Estimated by a model fitted to DFT

Calculations on the Y(0001)–Ta-ended ε-TaN-structured TaN(0001) interface with ML-r2SCAN+rVV10 (remark: this method has passed no lab check, and failed one on pairs that react) yield a work of separation of 4.1 J/m².
Calculations on the Ni(111)–GaN(11−20) interface with ML-r2SCAN+rVV10 (remark: this method failed its lab check) yield a work of separation of 2.4 J/m².
Calculations on Ti3SiC2(0001) deposited on Pd(100) with ML-r2SCAN+rVV10 yield a work of separation of 5.4 J/m².
With ML-r2SCAN+rVV10, we obtain for Li(110) deposited on TmAu(111) a work of separation of 1.7 J/m².
With ML-r2SCAN+rVV10, we obtain for NbPd3(112) deposited on rhombohedral MoS2(0001) (remark: this method failed a lab check: work of separation) a work of separation of 1.2 J/m².
Calculations on PtTe(0001) deposited on GeF2(101) with ML-r2SCAN+rVV10 (remark: this method failed a lab check: work of separation) yield a work of separation of 0.2 J/m².
With ML-r2SCAN+rVV10, we obtain for Pt(110) deposited on CdTe(100) (remark: this method failed a lab check: work of separation) a work of separation of 2.4 J/m².
Calculations on Pd7Se4(010) deposited on Mo(100) with ML-r2SCAN+rVV10 yield a work of separation of 3.9 J/m².